These calculated values have been blurred a little, so none is exact

Compound  Space group  Case  Functional  Remark  Result
ZnS  F-43m  As migration by the interstitial mechanism, zinc-blende, charge -1  approximate r²SCAN  -  migration barrier for 3D diffusion 0.9 eV
gallium(III) arsenide (GaAs)  -  diffusion of Ga-site Fe via Ga vacancies, triply negative, unpaired electrons: 5  approximate r²SCAN  -  migration barrier for 3D diffusion 1.96 eV
titania (TiO2)  #136  In interstitial migration, rutile, triply positive  approximate r²SCAN  In r2SCAN a form with the displaced host atom further from the guest, or the host further rearranged, lies up to 0.5 eV below the lowest compact form  migration barrier for 3D diffusion 1.28 eV
zinc(II) oxide (ZnO)  -  As interstitial migration, triply positive  approximate r²SCAN  In r2SCAN a form with the displaced host atom further from the guest, or the host further rearranged, lies up to 0.4 eV below the lowest compact form  migration barrier within the (0 0 1) plane 1.25 eV
yttrium aluminum garnet (Y3Al5O12)  #230  diffusion of O-site N via O vacancies, garnet, singly negative  approximate HSE  At the highest saddle the closed shell isn't the lowest electronic state  ΔE_m ([1 -1 -1] direction) 3.28 eV
LaAlO3  R-3c  Cl migration by the interstitial mechanism, rhombohedral, charge -1  approximate HSE  The lowest form's or the saddle's largest moves, in the smaller cell and then in HSE06, add up to over 0.8 Å, so HSE06's value is less sure  migration barrier for 3D diffusion 0.97 eV
SiGe  #216  Sn interstitial migration, ordered zinc-blende, doubly positive  approximate r²SCAN  In r2SCAN, at the highest saddle, a mostly empty level lies below the host's valence edge, so the defect may not quite hold this charge there; At the highest saddle the closed shell isn't the lowest electronic state  migration barrier for 3D diffusion 1.88 eV
elemental silver (Ag)  -  diffusion of Ag-site Nb via Ag vacancies  approximate r²SCAN  -  migration barrier for 3D diffusion 1.24 eV